{"compound": "(0 1 0)-oriented AgTa2Se4 surface", "space_group": "Pmc21, orthorhombic", "method": "ML-RPBE", "adsorption energy of OH by RPBE [eV]": 0.35}
{"compound": "Ca2CoCuPd", "space_group": "Amm2", "system": "(122) surface", "method": "an ML model of the study of adsorption in HSE06+D4 (starting from r2SCAN's structures)", "adsorption energy of C by HSE06+D4 [eV]": 2.51}
{"compound": "(0 0 1)-oriented HfSe2S surface", "space_group": "P21/m, monoclinic", "method": "an ML model of the study of adsorption in HSE06 (starting from r2SCAN+rVV10's structures)", "adsorption energy of H by HSE06 [eV]": 0.77}
{"compound": "Pb3Y24AmTe24Se4", "space_group": "R3m", "system": "(10-14) surface", "method": "ML-RPBE", "adsorption energy of OH by RPBE [eV]": -1.54}
{"compound": "(0001)-oriented YNb6Si4 surface", "space_group": "R3, rhombohedral", "method": "ML-RPBE", "adsorption energy of H by RPBE [eV]": -0.99}
{"compound": "(01-11)-oriented W2Ga surface", "space_group": "P-3m1, trigonal", "method": "ML-RPBE", "adsorption energy of CO by RPBE [eV]": -1.58}
{"compound": "(2 0 -1)-oriented Be5Al6O14 surface", "space_group": "P21, monoclinic", "method": "ML-RPBE", "adsorption energy of H by RPBE [eV]": 0.97}
{"compound": "(3 1 1)-oriented HfNbCr4 surface", "space_group": "F-43m, cubic", "method": "an ML model of the study of adsorption in HSE06 (starting from r2SCAN's structures)", "adsorption energy of C by HSE06 [eV]": 0.19}
{"compound": "(0 1 0)-oriented Sr2ZnSn2P surface", "space_group": "P2/c, monoclinic", "method": "ML-RPBE", "adsorption energy of H by RPBE [eV]": -0.10}
{"compound": "(10-11)-oriented Hf2TaCrC4 surface", "space_group": "R-3m, rhombohedral", "method": "ML-RPBE", "adsorption energy of O by RPBE [eV]": -1.32}
{"compound": "Th2BeSi3", "space_group": "Fmmm", "system": "(111) surface", "method": "an ML model of the study of adsorption in HSE06+D4 (starting from r2SCAN's structures)", "adsorption energy of O by HSE06+D4 [eV]": -2.11}
{"compound": "Te4Se4", "space_group": "Pm", "system": "(10-1) surface", "method": "an ML model of the study of adsorption in HSE06 (starting from r2SCAN's structures)", "adsorption energy of O by HSE06 [eV]": 2.03}
{"compound": "behierite (tantalum borate)", "system": "(1 0 1) face", "method": "an ML model of the study of adsorption in HSE06+D4 (starting from r2SCAN's structures)", "adsorption energy of H by HSE06+D4 [eV]": 0.78}
{"compound": "(1 1 0)-oriented TaFe8 surface", "space_group": "I4/mmm, tetragonal", "method": "ML-RPBE", "adsorption energy of O by RPBE [eV]": -1.31}
{"compound": "(02-21)-oriented YIn2Zn9 surface", "space_group": "R-3m, rhombohedral", "method": "ML-RPBE", "adsorption energy of Cl by RPBE [eV]": -1.47}
{"compound": "(0 0 1)-oriented Ta2MoC3 surface", "space_group": "I4/mmm, tetragonal", "method": "ML-RPBE", "adsorption energy of COOH by RPBE [eV]": -0.41}